Estimated by a model fitted to DFT

Calculations on F on O's site next to S on O's site in monoclinic ZrO2 in P21/c with ML-estimated HSE06 (remark: shallow levels aren't counted) yield a transition level above valence band (+7/+5) of 0.85 eV.

With ML-HSE06, we obtain for a complex of Br occupying one O site and a single Hf atom replacing Al at nearest-neighbour separation in α-Al2O3 (remark: shallow levels aren't counted) a location of ε(-2/-3) above the valence band edge of 8.09 eV.

Calculations on Cd on Hf's site next to interstitial N in monoclinic HfO2 with ML-HSE06 (remark: shallow levels aren't counted) yield a transition level above valence band (+3/+1) of 0.49 eV.

With estimated HSE06, we obtain for the As_Ga-Cd_Ga complex in zinc-blende GaAs (remark: shallow levels aren't counted) a thermodynamic 0/-1 level above the valence band of 1.1 eV.

Calculations on the Cu interstitial with one Li atom in an interstitial position as its nearest neighbour in α-quartz SiO2 with ML-estimated HSE06 (remark: shallow levels aren't counted) yield a transition level above valence band (0/-2) of 7.76 eV.

With estimated HSE, we obtain for Bi on Si's site next to interstitial vanadium (V, which isn't a vacancy) in diamond cubic Si in Fd-3m (remark: shallow levels aren't counted) a (+2/+1) CTL above the VBM of 0.57 eV.

Calculations on carbon replacing a silicon atom paired with fluorine at a silicon site in 4H-SiC with ML-estimated HSE06 (remark: shallow levels aren't counted) yield a ε(-1/-2) above the valence band maximum of 2.94 eV.

With ML-HSE06, we obtain for a nearest-neighbor pair of a Zn atom occupying a S site and Si in place of one Zn atom in zinc-blende ZnS (remark: shallow levels aren't counted) a thermodynamic +4/+2 level above the valence band of 0.79 eV.

With ML-estimated HSE06, we obtain for the Se_O-Cu_i complex in fluorite CeO2 (remark: shallow levels aren't counted) a transition level above valence band (+7/+6) of 0.49 eV.

With ML-estimated HSE06, we obtain for C at an interstitial site in the first coordination shell of F occupying one O site in anatase TiO2 (remark: shallow levels aren't counted) a transition level above valence band (0/-1) of 3.65 eV.

Calculations on the Fe_Al-Sb_Al complex in 2H-AlN with ML-estimated HSE06 (remark: shallow levels aren't counted) yield a (+1/0) level measured from the valence band maximum of 4.01 eV.

Calculations on Ge replacing a Hf atom next to a Sc atom occupying a Hf site in HfZrO4 in Pc (an ordered alloy) with ML-HSE06 (remark: shallow levels aren't counted) yield a (0/-1) level measured from the valence band maximum of 0.92 eV.